Machine-learning estimates, not calculations

Within estimated r2SCAN+rVV10, GeO<sub>2</sub>(110) [P4<sub>2</sub>/mnm]/SrCN<sub>2</sub>(01-12) [R-3m] is found to have an interface separation energy of 1.06 J m-2.
WB<sub>2</sub>(0001) [P6<sub>3</sub>/mmc]/LuIr<sub>2</sub>(111) [Fd-3m] was studied in estimated r2SCAN+rVV10, where its interface separation energy equals 5.93 J m-2.
Within estimated r2SCAN+rVV10, PdF<sub>4</sub>(110) [Fdd2]/ScCl<sub>3</sub>(0001) [R-3] is found to have an interface separation energy of 0.27 J m-2.
Within estimated r2SCAN+rVV10, MgAl<sub>2</sub>O<sub>4</sub>(100) [Fd-3m]/CuGaO<sub>2</sub>(01-12) [R-3m] is found to have an interface separation energy of 1.85 J m-2.
Within estimated r2SCAN+rVV10, Nb<sub>4</sub>O<sub>5</sub>(201) [P4<sub>2</sub>/nmc]/MgBr<sub>2</sub>(0001) [P-3m1] (remark: this method failed a lab check: work of separation) is found to have an interface separation energy of 0.39 J m-2.
Within estimated r2SCAN+rVV10, Zr<sub>5</sub>Te<sub>6</sub>(11-20) [P-3m1]/KInTe<sub>2</sub>(110) [I4/mcm] (remark: this method failed a lab check: work of separation) is found to have an interface separation energy of 1.04 J m-2.
Within estimated r2SCAN+rVV10, I4/m Nb5Se4(110) on P63/m Nb3Se4(11-20) is found to have an interface separation energy of 0.59 J m-2.
Within estimated r2SCAN+rVV10, FeF<sub>2</sub>(001) [P4<sub>2</sub>/mnm]/AgLaOS(001) [P4/nmm] is found to have an interface separation energy of 0.89 J m-2.
Fm-3m Cu(100) on P42/mnm FeGa3(001) was studied in estimated r2SCAN+rVV10 (remark: this method failed a lab check: work of separation), where its interface separation energy equals 2.73 J m-2.
Within estimated r2SCAN+rVV10, CuAu(110) [P4/mmm]/Bi(01-12) [R-3m] is found to have an interface separation energy of 1.57 J m-2.
ZrRu(110) [Pm-3m]/Ca<sub>3</sub>WO<sub>6</sub>(010) [P2<sub>1</sub>/c] was studied in estimated r2SCAN+rVV10 (remark: this method failed a lab check: work of separation), where its interface separation energy equals 2.24 J m-2.
Y<sub>2</sub>C(10-14) [R-3m]/SrMg<sub>2</sub>N<sub>2</sub>(10-11) [P-3m1] was studied in estimated r2SCAN+rVV10 (remark: this method failed a lab check: work of separation), where its interface separation energy equals 1.63 J m-2.
Within estimated r2SCAN+rVV10, Fm-3m Pb(100) on P-1 CaGe2O5(100) (remark: this method failed a lab check: work of separation) is found to have an interface separation energy of 0.47 J m-2.
Within estimated r2SCAN+rVV10, Fd-3m HfMo2(110) on P6/mmm LaGa2(0001) is found to have an interface separation energy of 3.78 J m-2.
ZrPtGe(001) [Pnma]/AuSn<sub>4</sub>(010) [Ccce] was studied in estimated r2SCAN+rVV10, where its interface separation energy equals 2.16 J m-2.
I4/mmm In(101) on P-6m2 ZrTe(10-11) was studied in estimated r2SCAN+rVV10, where its interface separation energy equals 1.72 J m-2.